{"formula": "Sr4Ta2O9", "sg": "P63/m", "case": "H at an interstitial site (H_i), at the allowed chemical potentials that minimize its formation energy", "xc": "ML-r2SCAN with HSE06 band edges", "remark": "further charges may be stable", "defect formation enthalpy with the Fermi energy at midgap [eV]": 0.84}
{"formula": "Sc4MgZn3", "sg": "P4/mmm", "xc": "ML-r²SCAN", "plasma energy [eV]": 3.50}
{"formula": "Sn(100) deposited on LiF(110) (rock salt type)", "xc": "ML-r2SCAN+rVV10", "remark": "this method failed a lab check", "interfacial work of separation [J/m^2]": 0.34}
{"formula": "InOF", "sg": "R-3", "xc": "ML-HSE06", "high-frequency relative permittivity": 3.11}
{"formula": "NiB4O7", "sg": "P-4b2", "case": "at 300 kelvin", "xc": "ML-r²SCAN", "κ_lat without phonon-isotope scattering [W/(m K)]": 34}
{"formula": "Sc2MgHf", "sg": "P-6m2", "xc": "ML-r²SCAN", "shear modulus μ [GPa]": 35.7}
{"formula": "LiBa2Eu6", "sg": "P-3m1", "xc": "ML-r²SCAN", "shear modulus μ [GPa]": 8.4}
{"formula": "Fm-3m CaSe(100) on P-1 Ca2V2O7(101)", "xc": "ML-r2SCAN+rVV10 with HSE06 band edges", "valence band offset (CaSe relative to Ca2V2O7) [eV]": 3.05}
{"formula": "amorphous Si0.86Ta0.14O0.769N0.867", "xc": "ML-r2SCAN+rVV10", "remark": "a learned potential made the glass", "Young's modulus E [GPa]": 157}
{"formula": "Sn3Re electrode on a-Al2O3", "xc": "ML-r²SCAN", "remark": "a learned potential made the glass", "W_sep (unrelaxed) [J/m^2]": 0.36}
{"formula": "Ba2BiGeS5", "sg": "Cmc21", "xc": "ML-r²SCAN", "shear modulus μ [GPa]": 20.3}
{"formula": "Ti3WSi4As4", "sg": "P4mm", "xc": "ML-r²SCAN", "plasma energy [eV]": 3.25}
{"formula": "ZnAgTe5Ru12O5", "sg": "Immm", "xc": "ML-r²SCAN", "plasma energy [eV]": 2.71}
{"formula": "Li3Ga3N4", "sg": "R3m", "xc": "ML-r²SCAN", "electron effective mass m* [m0]": 0.219}
{"formula": "MgZn2S3", "sg": "R3m", "xc": "ML-HSE06", "heat of formation [eV/atom]": -1.17}
{"formula": "Ta4MoS8", "sg": "P63/mmc", "case": "(11-21) surface", "xc": "ML-r2SCAN+rVV10", "surface energy per unit area [J/m^2]": 1.42}
{"formula": "film of hexagonal Pt2Si3(0001) on zircon-type TaBO4(110)", "xc": "ML-r2SCAN+rVV10", "remark": "this method failed a lab check", "interfacial work of separation [J/m^2]": 1.18}
{"formula": "Ni12ZnSi6", "sg": "Im-3", "xc": "ML-r²SCAN", "bulk modulus [GPa]": 205}
{"formula": "HgMg7Te8", "sg": "F-43m", "case": "substitutional La impurity at the Hg site (La_Hg), at the allowed chemical potentials that minimize its formation energy", "xc": "ML-r2SCAN+rVV10 with HSE06 band edges", "remark": "further charges may be stable", "defect formation enthalpy with the Fermi energy at midgap [eV]": 1.67}
{"formula": "Bi(01-12)/monolayer BiOBr junction", "xc": "ML-r2SCAN+rVV10", "W_ad (unrelaxed) [J/m^2]": 0.25}
{"formula": "ZnIn2HfO6", "sg": "R3", "case": "Zn hopping between interstitial positions, ion charge: 2, path: the easiest", "xc": "ML-HSE06 on a learned potential's paths", "migration barrier [eV]": 1.38}
{"formula": "bilayer BiSeI", "xc": "ML-r2SCAN+rVV10", "remark": "this method failed a lab check", "work of adhesion [J/m^2]": 0.235}
{"formula": "Mg2SnGeN4", "sg": "Pmn21", "xc": "ML-evGW0", "predicted E_gap [eV]": 3.20}
{"formula": "Rb4Na4ZnCd3Se8(11-20) surface", "sg": "P3m1", "xc": "an ML model of the study of adsorption in HSE06+D4 (starting from r2SCAN+rVV10's structures)", "CO adsorption energy (HSE06+D4) [eV]": -0.34}
{"formula": "Mg3Zn12SnS16", "sg": "I-43m", "xc": "ML-r²SCAN", "remark": "without LO-TO splitting", "highest optical phonon frequency at Γ [cm⁻¹]": 361}
{"formula": "film of rhombohedral YOF(0001) on trigonal BaZnO2(01-12)", "xc": "ML-r2SCAN+rVV10", "remark": "this method failed a lab check", "interfacial work of separation [J/m^2]": 0.99}
{"formula": "Lu6Al3Cu8Si11Rh6", "sg": "C2", "xc": "ML-r²SCAN", "predicted E_gap [eV]": 0.00}
{"formula": "PdZr5Mo12O48", "sg": "P-3", "xc": "ML-r2SCANh", "static dielectric constant ε_0": 12.9}
{"formula": "Sr2Ag3In4Sn", "sg": "I-4m2", "xc": "ML-r²SCAN", "bulk modulus [GPa]": 51.8}
{"formula": "amorphous Si63Ba19Ca18 oxide", "xc": "ML-r2SCAN with HSE06's shift", "remark": "a learned potential made the glass; this method failed a lab check", "predicted Tauc gap [eV]": 6.33}
{"formula": "Cs4Ba6Re2Ru3O24", "sg": "C2/c", "xc": "ML-r2SCAN0", "static dielectric constant ε_0": 14.7}
{"formula": "B1 KF(100)/tetragonal SnO2(110)", "xc": "ML-r2SCAN+rVV10 with HSE06 band edges", "valence band offset (KF relative to SnO2) [eV]": -1.28}